Surrogate-model predictions

{"compound": "rutile SnO2", "space_group": "P42/mnm", "system": "Li on Sn's site next to Lu on Sn's site", "method": "surrogate HSE06 hybrid DFT", "remark": "shallow levels aren't counted", "E(-3/-4) - E_VBM [eV]": 2.64}
{"compound": "wurtzite GaN", "space_group": "P63mc", "system": "La on Ga's site next to interstitial F", "method": "ML-predicted HSE06 hybrid DFT", "remark": "shallow levels aren't counted", "E(+2/+1) - E_VBM [eV]": 0.05}
{"compound": "zincblende SiC", "system": "Cd_C-H_i complex", "method": "estimated HSE06 hybrid DFT", "binding energy Eb for EF = Ev + Eg/2 (energy cost of separating the pair) [eV]": 1.77}
{"compound": "diamond-cubic Ge", "space_group": "Fd-3m", "system": "interstitial Fe next to interstitial Mn", "method": "ML-HSE06 hybrid DFT", "binding energy Eb for (Fe_i–Mn_i) (q = 0) from Fe_i (q = 0) + Mn_i (q = 0) (energy cost of separating the pair) [eV]": 0.52}